Machine-learning estimates, not calculations

Within estimated r2SCAN+rVV10, Co(0001) on KTaO3(110) (cubic perovskite structure) (remark: this method failed a lab check: a work of adhesion's change between two substrates) is found to have a W$_{sep}$ of 1.1 J m⁻².
Within estimated r2SCAN+rVV10, cubic NiAl(110) on a cubic TiIr$_3$(110) substrate is found to have a W$_{sep}$ of 4.8 J m⁻².
Within estimated r2SCAN+rVV10, Fm-3m LuS(100) on R-3m YOF(0001) (remark: this method failed a lab check: work of separation) is found to have a W$_{sep}$ of 0.9 J m⁻².
Within estimated r2SCAN+rVV10, monoclinic TaS$_3$(10-2) on a cubic InSb(100) substrate (remark: this method failed a lab check: work of separation) is found to have a W$_{sep}$ of 0.4 J m⁻².
CaFe2O4-type SrIn$_2$O$_4$(100) on an orthorhombic BaPdS$_2$(110) substrate was studied in estimated r2SCAN+rVV10, where its W$_{sep}$ equals 1.2 J m⁻².
tetragonal BiOCl(001) on a hexagonal BaAgP(10-10) substrate was studied in estimated r2SCAN+rVV10, where its W$_{sep}$ equals 0.4 J m⁻².
Within estimated r2SCAN+rVV10, fcc Ni(110) on an orthorhombic BiTi$_8$O$_7$(010) substrate is found to have a W$_{sep}$ of 3.2 J m⁻².
Within estimated r2SCAN+rVV10, hexagonal Hf$_2$S(10-12) on a monoclinic Ni$_3$Sn$_4$(100) substrate is found to have a W$_{sep}$ of 3.6 J m⁻².
Fm-3m NbN(100) on R-3m Bi4Se3(0001) was studied in estimated r2SCAN+rVV10, where its W$_{sep}$ equals 0.8 J m⁻².
I4/m Ti5Te4(100) on P63/mmc Cd(0001) was studied in estimated r2SCAN+rVV10, where its W$_{sep}$ equals 0.4 J m⁻².
Within estimated r2SCAN+rVV10, the Sc(0001)/Mg-ended KMgF$_3$(001) interface (remark: this method failed a lab check: a work of adhesion's change between two substrates) is found to have a W$_{sep}$ of 0.9 J m⁻².
Within estimated r2SCAN+rVV10, pyrite-type PdAs$_2$(110) on a B2 TiTc(100) substrate is found to have a W$_{sep}$ of 3.6 J m⁻².